Surrogate-model predictions

estimated HSE gives Te on Si's site next to interstitial Mn in diamond cubic Si (Fd-3m) a binding energy E_b for (Te(Si)-Mnᵢ)⁰ from Te(Si)⁰ + Mnᵢ⁰ (energy cost of separating the pair) of 0.8 eV.

ML-estimated r²SCAN gives V(Ir)-mediated Pt(Ir) diffusion in fcc iridium a migration barrier of 2.57 eV.

surrogate HSE predicts that a complex of a C atom occupying an O lattice site and a S atom occupying an O lattice site in corundum (alumina) (remark: shallow levels aren't counted) has a trap level E_t − E_v (+1/+2) of 3.12 eV.

estimated r²SCAN predicts that Cu migration by the interstitial mechanism in Sc2O3 (Ia-3) (bixbyite, charge +2) has a migration barrier of 1.36 eV.

ML-HSE gives Pd on Ge's site next to Sn on Ge's site in zinc-blende SiGe (F-43m) (an ordered alloy) a binding energy E_b for (Pd(Ge)-Sn(Ge))⁻¹ from Pd(Ge)⁻¹ + Sn(Ge)⁰ (energy cost of separating the pair) of 0.1 eV.

surrogate HSE predicts that a complex of a C atom occupying an O lattice site and a Sc atom occupying a Ge lattice site in rutile germanium dioxide (remark: shallow levels aren't counted) has a trap level E_t − E_v (+3/+5) of 1.35 eV.

ML-estimated HSE predicts that In on Zr's site next to Mg on Zr's site in monoclinic ZrO2 (P21/c) has a binding energy E_b for (In(Zr)-Mg(Zr))⁻³ from In(Zr)⁻¹ + Mg(Zr)⁻² (energy cost of separating the pair) of -0.26 eV.

ML-predicted HSE predicts that a complex of a Cd atom occupying a B lattice site and a Mg atom occupying a B lattice site in h-boron nitride has a binding energy E_b for (Cd(B)-Mg(B))⁺² from Cd(B)⁺¹ + Mg(B)⁺¹ (energy cost of separating the pair) of 0.97 eV.